Throughout this document, values are a machine-learned model's estimates of what the named functional would produce, not calculations or measurements. Some random noise has been added.

Next is a defect pair of Bi on the Ga site and As on the N site in GaN, where ML-predicted HSE06 hybrid DFT puts the pairing energy (> 0 is attractive) for neutral defects at 0.77 eV.
If ML-predicted r2SCAN+rVV10 is used for an interface holding S at a dose of 5.4e14 cm^-2 between Au(001) and Ta2B(101) (remark: this method has passed no lab check, and failed one on pairs that react), the resulting impurity-modified work of separation is 1.2 J/m^2.
ML-predicted r2SCAN meta-GGA predicts the relaxed work of separation for YOF(0001) covered first with F at an areal density of 5.8 nm^-2 and then with Mg(0001) (remark: not checked against measurements) to be 0.57 J/m^2.
ML-predicted r2SCAN meta-GGA segregation energy (energy change on moving the dopant from inside the semiconductor to its most stable interface site) for Pd at an interstitial site where VGe2 (CrSi2 type) meets Si(001) (remark: an idealized interface): -1.76 eV.
According to ML-predicted r2SCAN meta-GGA, the interfacial dopant segregation energy for the Nb_i defect placed at the Y3Si5-on-Ge(110) interface (remark: an idealized interface) equals -2.5 eV.
For the Cr–Co complex (Cr$_{\mathrm{i}}$–Co$_{\mathrm{i}}$) in zinc-blende SiGe (F-43m, long-range-ordered alloy), ML-predicted HSE06 hybrid DFT gives the complex binding energy (positive = bound) for neutral pair from neutral constituents as 0.7 eV.
The ML-predicted HSE06 hybrid DFT functional places the binding energy E<sub>b</sub> for neutral pair from neutral constituents (isolated defects minus complex) for Re on Sn's site next to interstitial Co in tetragonal SnO at 1.9 eV.
The ML-predicted HSE06 hybrid DFT value of the binding energy (neutral pair from neutral constituents, isolated defects minus complex) for Sb on Si's site next to interstitial B in zinc-blende SiGe (F-43m, an ordered alloy) is 0.60 eV.
